Machine-learning estimates, not calculations

| Crystal | Functional | Remark | Work per unit area to separate the interface into two free surfaces [J m⁻²] |
|---|---|---|---|
| P63mc BeO(10-10) on C2/c BiVO4(11-1) | estimated r2SCAN+rVV10 | - | 0.75 |
| Pt6Si5(001)/Ir(100) interface | estimated r2SCAN+rVV10 | - | 5.05 |
| Cs2P3(111)/KCuO2(010) interface | estimated r2SCAN+rVV10 | - | 0.47 |
| LiPd(0001)/CdCl2(0001) interface | estimated r2SCAN+rVV10 | this method failed a lab check: work of separation | 1.32 |